ML-r2SCAN+rVV10 gives triclinic MgScGa₂PoSe₂O₆ [P-1] a shear modulus of 38.2 GPa. ML-HSE06 gives rhombohedral Sr₃DyRhO₆ [R-3c] an ε_inf of 4.11. ML-r2SCAN gives Au2Pb on 3C-SiC(001) an interfacial energy per unit area (γ_int) of 1.13 J m-2. an ML model of the study of adsorption in HSE06+D4 (starting from r2SCAN's structures) gives the (051) face of monoclinic GeMo₆PSe₆ [C2] a chlorine adsorption energy E_ads at the HSE06-D4 level of -0.67 eV. ML-HSE06+D3 gives orthorhombic GeOBr₂ [Imm2] a formation energy per atom of -0.94 eV per atom. ML-r2SCAN predicts that monoclinic Tl₃In(AsO₄)₂ [C2/m] (at 300 K) has a lattice thermal conductivity κ_pure of isotopically pure material of 0.70 W/m-K. ML-r2SCAN gives monoclinic Ca₂Eu(BO₃)₂ [C2/c] an electron effective mass m* of 0.61 mₑ. ML-HSE06 gives cubic CaHg₃Ti₄O₁₂ [Im-3] a predicted E_g of 3.08 eV. ML-r2SCAN gives hexagonal Sr₅V₂PBrO₁₂ [P6₃/m] an effective mass of a hole (m*_h) of 8.2 mₑ. ML-r2SCAN gives a dilute Ta solute in Tm [P6/mmm] a solution energy E_sol (elemental solute reference) of 1.29 eV. ML-r2SCAN+rVV10 with HSE06 band edges predicts that F-43m ZnSe(110) on Ia-3 Sc2O3(110) has a ΔE_v (ZnSe relative to Sc₂O₃) of 2.06 eV. ML-r2SCAN+rVV10 predicts that cubic ordered Rb₂Te₀.₅Se₀.₅ [P2₁3] has a mean linear CTE at 300 K of 27.2 ppm/°C. ML-r2SCAN and HSE06 gives BeCu2V2O8 [I-42d] a total (electronic + ionic) dielectric constant of 9.7. ML-r2SCAN gives the (110) face of orthorhombic CuNiO₃ [Cmmm] an E_vac − E_F of 6.23 eV. ML-r2SCAN gives Y2Bi2B5Se2 [P1] an incompressibility of 43.7 GPa. ML-r2SCAN gives Ca5CdGa4O12 [Pnn2] a shear modulus of 47.5 GPa.